# ML estimates

When the (001) face of Hg<sub>2</sub>In<sub>2</sub>Te<sub>5</sub> (mercury indium telluride) [P2<sub>1</sub>, no. 4] is calculated with an ML model of the study of adsorption in HSE06 (starting from r²SCAN+rVV10's structures), the adsorption energy of S by HSE06 is 0.8 eV.

We ran ML-r²SCAN on the (0001) face of Sn<sub>3</sub>In<sub>4</sub>O<sub>9</sub> (tin indium oxide) [R3, no. 146] and found that its surface energy is 0.3 J/m2.